formula; space group; theory; remark; predicted band gap [eV]
YNa2F5; Cmcm; ML-PBE0; -; 9.4
HfZn4S6; R3m; ML-HSE; -; 1.9
Au3GaO6; C2/m; ML-DD-r2SCANH with spin-orbit coupling; -; 2.6
AuBiF6; R-3; ML-HSE; -; 2.7
HfCu2O3; C2; ML-HSE; -; 2.8
GaCr8Ag7Tl16Br48; R-3; ML-HSEsol; -; 1.2
Al5Sr2F19; P-1; ML-HSE; -; 9.8
Zr3B2Sb3CS3; C2/m; ML-HSE; -; 0.0
Pd5ZnBi; C2/c; ML-HSE; -; 0.0
C5H12ClNO; P21/c; ML-evGW0; -; 9.4
Mg2ZrO4; Pbam; ML-HSE; -; 5.6
ScCuAm2O4; C2; ML-DD-r2SCANH with spin-orbit coupling; -; 1.3
SrBa2As2; P-3m1; ML-HSEsol; -; 1.0
yttrium titanium tantalate; P-31c; ML-HSE; -; 5.1
PrOF; P213; ML-DD-RSH-CAM with spin-orbit coupling; 4f levels left out; 8.0
ZrGe3TeF10; P42/mnm; ML-HSE; -; 2.9